Estimated by a model fitted to DFT

P4/nmm ZrSiSe(001) on P63/mmc Pt2Si3(0001) / estimated r2SCAN+rVV10 / work per unit area to separate the interface into two free surfaces: 0.9 J m⁻²
orthorhombic AuSn4(010) covered by fluorite-type PtIn2(110) / estimated r2SCAN+rVV10 / work per unit area to separate the interface into two free surfaces: 1.3 J m⁻²
antifluorite Ir2P(111) covered by face-centered cubic Al(100) / estimated r2SCAN+rVV10 / work per unit area to separate the interface into two free surfaces: 3.8 J m⁻²
diamond-structured C(110)/Bi(0001) interface / estimated r2SCAN+rVV10 (remark: this method failed its lab check) / reversible work per unit area to separate the interface into two free surfaces: 2 J m⁻²
pyrite-type PtAs2(100) covered by tetragonal TiAl3(001) / estimated r2SCAN+rVV10 (remark: this method failed a lab check: work of separation) / work per unit area to separate the interface into two free surfaces: 2.8 J m⁻²
orthorhombic Bi2TeO6(010) covered by tetragonal Si3Ge(110) [diamond structure (100)] / estimated r2SCAN+rVV10 / work per unit area to separate the interface into two free surfaces: 3.5 J m⁻²
TiO2(100) (P42/mnm) covered by tetragonal CoSn2(110) / estimated r2SCAN+rVV10 (remark: this method failed a lab check: work of separation) / work per unit area to separate the interface into two free surfaces: 0.5 J m⁻²
cubic spinel ZnAl2S4(111) covered by wurtzite CuI(10-10) / estimated r2SCAN+rVV10 / work per unit area to separate the interface into two free surfaces: 0.7 J m⁻²
Pm-3m YZn(100) on I-43d Cu15Si4(100) / estimated r2SCAN+rVV10 / work per unit area to separate the interface into two free surfaces: 3.2 J m⁻²
tetragonal Ta2Ni(101) covered by body-centered cubic Nb(100) / estimated r2SCAN+rVV10 / work per unit area to separate the interface into two free surfaces: 4.5 J m⁻²
CaCO3(10−14)/TiN(001) interface / estimated r2SCAN+rVV10 (remark: this method failed a lab check: a work of adhesion's change between two substrates) / reversible work per unit area to separate the interface into two free surfaces: 0.8 J m⁻²
I4/mcm Fe2B(101) on P63/mmc Lu(10-10) / estimated r2SCAN+rVV10 / work per unit area to separate the interface into two free surfaces: 3.8 J m⁻²
Pm-3m TmIn3(100) on Fm-3m Pt(110) / estimated r2SCAN+rVV10 / work per unit area to separate the interface into two free surfaces: 4.3 J m⁻²
WSi-ended W5Si3(110)/Rh(001) interface / estimated r2SCAN+rVV10 (remark: this method has passed no lab check, and failed one on pairs that react) / reversible work per unit area to separate the interface into two free surfaces: 5.7 J m⁻²
BaWO4(101)/Hf(0001) interface / estimated r2SCAN+rVV10 (remark: this method failed a lab check: a work of adhesion's change between two substrates) / reversible work per unit area to separate the interface into two free surfaces: 0.9 J m⁻²
Fm-3m LaMg3(100) on P63mc ZnO(10-10) / estimated r2SCAN+rVV10 (remark: this method failed a lab check: work of separation) / work per unit area to separate the interface into two free surfaces: 2.2 J m⁻²